Estimates from a network trained on simulations (not simulated directly):

We ran ML-r2SCAN+rVV10 with HSE06 band edges on cubic BaS(100) on top of tetragonal InPS4(100) and found that its E_v(film) - E_v(substrate) is 1.94 eV.
When orthorhombic LaGaO3(001) on top of hexagonal MoSe2(0001), fit 2 is calculated with ML-r2SCAN+rVV10 with HSE06 band edges, the E_v(film) - E_v(substrate) is -1.98 eV.
We ran ML-r2SCAN+rVV10 with HSE06 band edges on cubic Li2S(110) on top of cubic ScNiSb(110), fit 2 and found that its E_v(film) - E_v(substrate) is -3.20 eV.
We ran ML-r2SCAN+rVV10 with HSE06 band edges on tetragonal Zr3GeO8(001) on top of cubic SnTe(110) and found that its E_v(film) - E_v(substrate) is -4.45 eV.
When tetragonal Sr2TiO4(001) on top of monoclinic In6S7(101) is calculated with ML-r2SCAN+rVV10 with HSE06 band edges, the E_v(film) - E_v(substrate) is -1.79 eV.
When trigonal CaCd2As2(10-11) on top of B2S3(01-11) (P3121) is calculated with ML-r2SCAN+rVV10 with HSE06 band edges, the E_v(film) - E_v(substrate) is 2.41 eV.
We ran ML-r2SCAN+rVV10 with HSE06 band edges on cubic LiCl(100) on top of orthorhombic RbO(001) and found that its E_v(film) - E_v(substrate) is -5.60 eV.
When cubic SrO(100) on top of cubic CaF2(110), fit 4 is calculated with ML-r2SCAN+rVV10 with HSE06 band edges, the E_v(film) - E_v(substrate) is 3.71 eV.
We ran ML-r2SCAN+rVV10 with HSE06 band edges on cubic KI(100) on top of orthorhombic FeSe2(001) and found that its E_v(film) - E_v(substrate) is -1.75 eV.
We ran ML-r2SCAN+rVV10 with HSE06 band edges on tetragonal LaOBr(001) on top of tetragonal HfO2(001) and found that its E_v(film) - E_v(substrate) is 1.08 eV.
We ran ML-r2SCAN+rVV10 with HSE06 band edges on rhombohedral MoS2(0001) on top of cubic CdTe(110) and found that its E_v(film) - E_v(substrate) is -0.16 eV.
When orthorhombic GeAsSe(001) on top of orthorhombic GeF2(011) is calculated with ML-r2SCAN+rVV10 with HSE06 band edges, the E_v(film) - E_v(substrate) is 0.95 eV.
When cubic CdSe(110) on top of trigonal Si3N4(10-10) is calculated with ML-r2SCAN+rVV10 with HSE06 band edges, the E_v(film) - E_v(substrate) is 0.80 eV.
When cubic RbBr(110) on top of tetragonal ThOSe(001), fit 2 is calculated with ML-r2SCAN+rVV10 with HSE06 band edges, the E_v(film) - E_v(substrate) is -1.10 eV.
When orthorhombic SrV2O6(100) on top of tetragonal HgCdTe2(100) [zincblende (110)] is calculated with ML-r2SCAN+rVV10 with HSE06 band edges, the E_v(film) - E_v(substrate) is -3.89 eV.
We ran ML-r2SCAN+rVV10 with HSE06 band edges on cubic Xe(111) on top of hexagonal ZnO(10-10) and found that its E_v(film) - E_v(substrate) is -1.53 eV.
When cubic InAs(110) on top of orthorhombic Bi2TeO6(010) is calculated with ML-r2SCAN+rVV10 with HSE06 band edges, the E_v(film) - E_v(substrate) is 2.07 eV.
When hexagonal K3As(10-10) on top of hexagonal MoTe2(0001) is calculated with ML-r2SCAN+rVV10 with HSE06 band edges, the E_v(film) - E_v(substrate) is 0.72 eV.
We ran ML-r2SCAN+rVV10 with HSE06 band edges on hexagonal ZnS(0001)B [4H polytype] on top of cubic GaAs(110) and found that its E_v(film) - E_v(substrate) is -1.52 eV.
We ran ML-r2SCAN+rVV10 with HSE06 band edges on trigonal SiO2(10-10) on top of cubic La2Hf2O7(110) and found that its E_v(film) - E_v(substrate) is -1.52 eV.
We ran ML-r2SCAN+rVV10 with HSE06 band edges on rhombohedral Sb2TeSe2(0001) on top of cubic MgS(100) and found that its E_v(film) - E_v(substrate) is 0.85 eV.
We ran ML-r2SCAN+rVV10 with HSE06 band edges on trigonal CaO2H2(0001) on top of hexagonal BaNiO3(10-10) and found that its E_v(film) - E_v(substrate) is -0.51 eV.
When cubic KTaO3(100) on top of orthorhombic BaCu2Se2(001) is calculated with ML-r2SCAN+rVV10 with HSE06 band edges, the E_v(film) - E_v(substrate) is -3.07 eV.
We ran ML-r2SCAN+rVV10 with HSE06 band edges on trigonal BaMg2P2(0001) on top of cubic Ge(111) and found that its E_v(film) - E_v(substrate) is -1.12 eV.
We ran ML-r2SCAN+rVV10 with HSE06 band edges on F-43m CdSe(110) on Pm-3m BaZrO3(100) and found that its E_v(film) - E_v(substrate) is 1.63 eV.
We ran ML-r2SCAN+rVV10 with HSE06 band edges on monoclinic BaBiO3(10-1) on top of cubic ZnSe(110) and found that its E_v(film) - E_v(substrate) is 0.11 eV.
When I-42d CuInSe2(110) on P4/nmm LaOF(001) is calculated with ML-r2SCAN+rVV10 with HSE06 band edges, the E_v(film) - E_v(substrate) is 2.21 eV.
When Fm-3m KBr(100) on P63mc GaN(0001)A is calculated with ML-r2SCAN+rVV10 with HSE06 band edges, the E_v(film) - E_v(substrate) is -1.20 eV.
We ran ML-r2SCAN+rVV10 with HSE06 band edges on cubic MgIn2S4(100) on top of cubic BAs(110) and found that its E_v(film) - E_v(substrate) is -1.88 eV.
When Pnma GdGaO3(110) on Fm-3m HfO2(110) is calculated with ML-r2SCAN+rVV10 with HSE06 band edges (remark: 4f levels left out), the E_v(film) - E_v(substrate) is -0.87 eV.
We ran ML-r2SCAN+rVV10 with HSE06 band edges on orthorhombic Ag2BaSnS4(010) on top of orthorhombic PbBr2(001) and found that its E_v(film) - E_v(substrate) is 1.94 eV.
We ran ML-r2SCAN+rVV10 with HSE06 band edges on hexagonal WSe2(0001) on top of tetragonal ScPO4(110) and found that its E_v(film) - E_v(substrate) is 4.29 eV.